About these data: all values are estimated by a machine-learned model of the named method and are neither calculated nor measured. Some random noise has been added.

The short answer is that the estimated HSE06 pair binding energy (neutral defects, energy cost of separating the pair) for a complex of Ge replacing Si and Zr replacing Si in zinc-blende silicon carbide is 0.3 eV.
If you need the minimum segregation energy (interface minus semiconductor interior, at the most favourable site) for aluminum on the Ge sublattice at the interface between niobium disilicide and germanium(110) (remark: an idealized interface), estimated r2SCAN gives -0.4 eV.
The short answer is that the estimated HSE06 total vacancy-dopant binding energy for a vacant site bordered by one Se and three Sn in substitutional positions in diamond-cubic Ge (remark: all defects neutral) is 3.7 eV.
The table lists the estimated r2SCAN best-site segregation energy (interface minus semiconductor interior) for tantalum on germanium(100) with copper at an interstitial site at the interface (remark: an idealized interface) as -1.50 eV.
Next is ruthenium aluminide (110) on nickel germanide (011) with boron at 0.59 monolayer coverage trapped beneath the film (remark: not checked against measurements), where estimated r2SCAN puts the work of separation at 2.39 J m⁻².
In this work, the pair binding energy (neutral pair from neutral constituents, > 0 is attractive) for a vacancy of Zn next to interstitial N in InGaZnO4 (P2/m, an ordered alloy) at the estimated HSE06 level is 3.6 eV.
For a system consisting of Be on Ge's site next to interstitial Cu in diamond-cubic Ge (Fd-3m), the estimated HSE06 binding energy (positive if they attract) (between neutral defects) is about 1.2 eV.
The dopant segregation energy obtained with estimated r2SCAN for an interstitial niobium atom at the boundary between silicon(100) and a film of rhodium germanide (remark: an idealized interface) is about -2.1 eV.
The estimated HSE06 result for the pairing energy (neutral defects, energy cost of separating the pair) of a defect pair of an interstitial F atom and an interstitial Pd atom in zinc-blende SiGe (an ordered alloy) is 1.07 eV.
